Neural-network predictions for possibly hypothetical materials (not simulated directly):

Crystal	Functional	Remark	Work of adhesion (at most twice the metal's surface energy) [J/m²]
baddeleyite-type ZrO₂(−111) covered by Be(0001)	ML-r2SCAN+rVV10	this method failed a lab check	1.10
LaB₆(111) covered by Fe(110)	ML-r2SCAN+rVV10	this method failed a lab check	2.98
K(110) on YVO4(100) (zircon structure)	ML-r2SCAN+rVV10	this method failed a lab check	0.283
C49-type TiSi₂(111) covered by Ni(001)	ML-r2SCAN+rVV10	this method failed a lab check	4.23
O-terminated PtCoO₂(0001) covered by Mg(0001)	ML-r2SCAN+rVV10	this method failed a lab check	1.51
Al3Sc(111) on ReO3(110) (rhenium trioxide structure)	ML-r2SCAN+rVV10	this method failed a lab check	2.13
B-terminated NbB₂(0001) covered by Pb(111)	ML-r2SCAN+rVV10	this method failed a lab check	0.94
TiAl-terminated Ti₃AlC(001) covered by Pt(001)	ML-r2SCAN+rVV10	this method failed a lab check	4.91
Nb₂O₅(100) covered by Au(001)	ML-r2SCAN+rVV10	this method failed a lab check	0.61
Li₂O(111) covered by Rh(111)	ML-r2SCAN+rVV10	this method failed a lab check	0.81
Mo₂C(111) covered by Co(0001)	ML-r2SCAN+rVV10	this method failed a lab check	3.66
Mg(0001) on ZnWO4(010) (wolframite structure)	ML-r2SCAN+rVV10	this method failed a lab check	0.95
C54-type TiSi₂(111) covered by NiAl(110)	ML-r2SCAN+rVV10	this method failed a lab check	2.47
W-terminated W₂B(001) covered by Cr(110)	ML-r2SCAN+rVV10	this method failed a lab check	5.2
Ta-terminated Ta₂B(001) covered by CuPd(110)	ML-r2SCAN+rVV10	this method failed a lab check	3.95
MoO₂(010) covered by W(110)	ML-r2SCAN+rVV10	this method failed a lab check	3.25
KBr(001) covered by Pt(111)	ML-r2SCAN+rVV10	this method failed a lab check	0.54
Rh(001) on Co-ended CoSi(111) (FeSi structure)	ML-r2SCAN+rVV10	this method failed a lab check	4.68
LiCl(110) covered by Ag(001)	ML-r2SCAN+rVV10	this method failed a lab check	0.476
Au(111) on C-ended W2C(110) (ζ-Fe2N structure)	ML-r2SCAN+rVV10	this method failed a lab check	2.18
Ti-terminated Ti₅Si₃(0001) covered by CuAu(101)	ML-r2SCAN+rVV10	this method failed a lab check	2.83
W₂C(101) covered by Ir(001)	ML-r2SCAN+rVV10	this method failed a lab check	5.2
MgWO₄(010) covered by Sb(0001)	ML-r2SCAN+rVV10	this method failed a lab check	0.297
Ta-terminated Ta₂B(001) covered by Ag(001)	ML-r2SCAN+rVV10	this method failed a lab check	2.65
rutile-type TiO₂(101) covered by Na(110)	ML-r2SCAN+rVV10	this method failed a lab check	0.55
ReB₂(10−10) covered by Cu(111)	ML-r2SCAN+rVV10	this method failed a lab check	3.85
VN(001) covered by Cu(001)	ML-r2SCAN+rVV10	this method failed a lab check	1.92
AgMg(110) on NbO(110) (niobium monoxide structure)	ML-r2SCAN+rVV10	this method failed a lab check	2.11
SrO(001) covered by CuPd(110)	ML-r2SCAN+rVV10	this method failed a lab check	1.12
Ga(010) on Ti-ended Ti2AlN(0001) (211 MAX structure)	ML-r2SCAN+rVV10	this method failed a lab check	2.62
Mo₂N(100) covered by Ag(001)	ML-r2SCAN+rVV10	this method failed a lab check	2.31
Cu(001) on Sr-ended SrHfO3(101) (orthorhombic perovskite structure)	ML-r2SCAN+rVV10	this method failed a lab check	1.06